Output of a DFT surrogate for materials that may not exist.

crystal, theory, remark, conduction-band edge of the second layer above that of the first layer [eV]
"InxGa1−xN (x = 0.375)/Mg0.1875Cd0.0625Zn0.75O, coherently strained to (0001)-oriented ZnO", ML-HSE06 + SOC, this method failed a lab check, 0.66